Estimated by a model fitted to DFT

We ran surrogate HSE06 on the nearest-neighbour pair of a single Mg atom replacing Mo and Mg occupying one Mo site in 2H-MoS2 and found that its neutral-state association energy is 1.48 eV. When the V_O-Ni_i pair in HfO2 [Pca21] is calculated with ML-HSE06, the pair binding energy (v_O(0) + Ni_i(0) → v_O–Ni_i(0)) is 1.05 eV. When a complex of K in place of one Ga atom and the Ga vacancy in GaSb-I is calculated with ML-estimated HSE06, the pair binding energy (K_Ga(0) + v_Ga(-1) + h⁺ → K_Ga–v_Ga(0)) is 1.32 eV. When interstitial Co and a single Cl atom replacing F on neighbouring sites in cubic CaF2 is calculated with ML-predicted HSE06, the complex binding energy, Cl_F(0) + Co_i(+2) → Cl_F–Co_i(+2) is 0.46 eV. When the K_i-O_i complex in beta-Ga2O3 is calculated with ML-estimated HSE06, the binding energy, neutral complex from neutral partners is 1.54 eV. When the nearest-neighbour configuration of the Sn_Si substitutional defect and substitutional Ga on the C site in 4H-SiC is calculated with surrogate HSE06, the binding energy (positive if they attract) (Ga_C(+1) + Sn_Si(0) → Ga_C–Sn_Si(+1)) is 0.18 eV. When the S_O-Ta_Zn pair in wurtzite ZnO is calculated with surrogate HSE06, the binding energy (Fermi level at the conduction band's bottom) is -0.01 eV. We ran estimated HSE06 on a nearest-neighbor pair of an extra, interstitial Li atom and Ca at an Al site in α-Al2O3 [R-3c] and found that its stabilization energy of the pair in Ca_Al(0) + Li_i(+1) → Ca_Al–Li_i(+1) is 0.34 eV. We ran ML-HSE06 on Na at a site normally held by Ga as a nearest neighbour of interstitial Li in zinc-blende GaP and found that its binding energy (positive if they attract) (Fermi level at mid-gap) is 1.02 eV. We ran ML-HSE06 on a Mn_Al substitution beside Hf in place of one Al atom in w-AlN and found that its charge-conserving binding energy for Hf_Al(0) + Mn_Al(-1) → Hf_Al–Mn_Al(-1) is 0.55 eV. When a Ni_Ga substitution paired with selenium on the arsenic site in ZB GaAs is calculated with estimated HSE06, the binding energy (positive if they attract) (between neutral defects) is 1.64 eV. When a vanadium interstitial neighboring a Ga dopant on a Si site in low quartz (silicon(IV) oxide) is calculated with ML-HSE06, the binding energy (positive if they attract) (Ga_Si(0) + vanadium_i(+2) → Ga_Si–vanadium_i(+2)) is 1.58 eV. When the C-on-O substitution in the first coordination shell of Ga occupying one O site in cubic Sc2O3 [Ia-3] is calculated with ML-HSE06, the defect-pair binding energy for C_O(+3) + Ga_O(+3) → C_O–Ga_O(+6) is 0.43 eV. When the C-on-N substitution in the first coordination shell of interstitial F in h-BN [P63/mmc] is calculated with ML-HSE06, the binding energy (positive if they attract) (C_N(0) + F_i(+1) → C_N–F_i(+1)) is 1.9 eV. We ran ML-HSE06 on one Cr atom in an interstitial position next to the Al_B substitutional defect in cubic BAs and found that its association energy for Al_B(0) + Cr_i(0) → Al_B–Cr_i(0) is 0.18 eV. We ran estimated HSE06 on Mn at a Ti site paired with a P_Ti substitution in rutile TiO2 [P42/mnm] and found that its binding energy (positive if they attract) (Mn_Ti(-1) + P_Ti(-1) → Mn_Ti–P_Ti(-2)) is 0.06 eV. When one W atom in place of a host Y atom and Sc occupying one Y site on neighbouring sites in bixbyite Y2O3 is calculated with estimated HSE06, the defect-pair binding energy for Sc_Y(0) + W_Y(+1) → Sc_Y–W_Y(+1) is 0.19 eV. When Sr on Ge's site next to W on Ge's site in alpha-quartz GeO2 is calculated with estimated HSE06, the energy released by the reaction Sr_Ge(-2) + W_Ge(+2) → Sr_Ge–W_Ge(0) is 3.16 eV. We ran ML-estimated HSE06 on rhenium at an indium site next to sulfur on the oxygen site in crystalline InGaZnO4, with Ga and Zn ordered in rows and found that its complex binding energy for total charge 0 is 0.27 eV. We ran estimated HSE06 on a complex of a C_N substitution and a Cr_i interstitial in wurtzite GaN [P63mc] and found that its binding energy with the Fermi level at the conduction band's bottom is 0.6 eV. When Cu on Zr's site next to Y on Zr's site in monoclinic ZrO2 [P21/c] is calculated with ML-estimated HSE06, the pair binding energy (Cu_Zr(0) + Y_Zr(-1) → Cu_Zr–Y_Zr(-1)) is 0.68 eV. We ran surrogate HSE06 on a nearest-neighbor pair of Fe at a Si site and a Fe atom occupying a Hf site in HfSiO4 [I41/amd] and found that its binding energy with pair and constituents neutral is 0.65 eV. We ran ML-predicted HSE06 on interstitial Fe next to interstitial O in diamond (C) and found that its binding energy in the neutral charge state is 2.31 eV. We ran ML-HSE06 on Sn substituting for La next to a vacant O site in hexagonal La2O3 [P-3m1] and found that its binding energy associated with Sn_La(-1) + v_O(-1) → Sn_La–v_O(-2) is 1.33 eV. When a complex of Al on the Si site and Sr in place of one Si atom in Si2N2O [Cmc21] is calculated with ML-predicted HSE06, the charge-conserving binding energy for Al_Si(-1) + Sr_Si(-1) → Al_Si–Sr_Si(-2) is -0.26 eV. We ran surrogate HSE06 on a Si_Hf substitution beside manganese on the hafnium site in HfZrO4 [Pc] (an ordered alloy) and found that its binding energy of the -2 complex is 0.34 eV. When one Cu atom in an interstitial position paired with substitutional In on the Ge site at nearest-neighbour distance in germanium is calculated with ML-predicted HSE06, the energy released by the reaction In_Ge(-1) + Cu_i(+1) → In_Ge–Cu_i(0) is 0.37 eV. We ran surrogate HSE06 on Hf on the Sn site paired with a C atom at an interstitial site in rutile SnO2 and found that its association energy for Hf_Sn(0) + C_i(+4) → Hf_Sn–C_i(+4) is 0.56 eV. We ran ML-predicted HSE06 on a complex of La at a site normally held by Be and Ca substituting for Be at nearest-neighbour separation in wurtzite BeO [P63mc] and found that its binding energy of the pair in charge state +2 is 0.25 eV. We ran estimated HSE06 on the nearest-neighbour configuration of the Lu-on-In substitution and a single F interstitial in bixbyite In2O3 and found that its binding energy at E_F = the conduction band's bottom is 0.43 eV. When substitutional W on the Si site immediately neighbouring a single Zn atom replacing Si in diamond cubic Si is calculated with ML-predicted HSE06, the binding energy, neutral complex from neutral partners is 2.94 eV. When the first-neighbour pair formed by Ti on the W sublattice and the Mo_W substitutional defect in 2H-WS2 is calculated with ML-predicted HSE06, the binding energy for all-neutral constituents is -0.13 eV.